Neural-network predictions for known or invented materials:

ML-r2SCAN run on Zn4Au3RhGd2 (P-4m2) finished: formation enthalpy = -0.58 eV/atom
ML-RPBE run on VZrO4(201) slab (Cmmm) finished: RPBE-calculated adsorption energy E_ads for OH = 0.14 eV
an ML model of a dielectric-dependent hybrid + SOC run on SrHfO3/PbHf0.5Sn0.5O3 heterojunction, coherently strained to (001)-oriented SrTiO3 (remark: this method failed a lab check) finished: E_c(PbHf0.5Sn0.5O3) - E_c(SrHfO3) = -2.13 eV
ML-r2SCAN+rVV10 with HSE06 band edges run on Zr-ended CaZrO3(010) with an Ag(001) overlayer finished: E_c − E_F at the interface = 2.21 eV
ML-r2SCAN run on a-SiO2/(Al,Sm)O_x/a-HfO2 (Al:Sm = 75:25 in the interlayer) (remark: a learned potential made the glass; this method failed a lab check; the HfO2 is largely crystalline) finished: threshold-voltage change (ΔV_TH) = -0.081 V
ML-r2SCAN run on Zn2V5(001) slab (C2/m) finished: surface formation energy = 1.49 J m⁻²
ML-r2SCAN+rVV10 run on Cs2Rb2SrCaPb2Cl12 (P-1) finished: effective mass of electrons = 1.11 m_e
ML-r2SCAN+rVV10 with HSE06 band edges run on zircon-type TaBO4(100)/cubic NaBr(100) heterostructure finished: E_v(TaBO4) - E_v(NaBr) = -1.41 eV